Estimated by a model fitted to DFT

crystal, symmetry, case, method, remark, result
zinc-blende GaSb, -, Mn occupying one Ga site with Zn at a site normally held by Ga as its nearest neighbour, surrogate HSE06, -, fixed-charge binding energy for Mn_Ga(-1) + Zn_Ga(-1) → Mn_Ga–Zn_Ga(-2) -0.21 eV
diamond cubic Si, Fd-3m, Zn substituting for Si paired with a N atom at an interstitial site, surrogate HSE06, shallow levels aren't counted, E(+1/0) − E_VBM 0.28 eV
CuAu-type InGaAs2, -, "arsenic vacancy next to a chromium atom at an interstitial site, an ordered alloy", estimated HSE06, -, association energy for v_As(+1) + Cr_i(+1) + 2 e⁻ → v_As–Cr_i(0) 0.73 eV
zinc-blende AlAs, -, complex of Cl in place of one As atom and Sb substituting for Al, estimated HSE06, -, binding energy (positive if they attract) (between neutral defects) 1.33 eV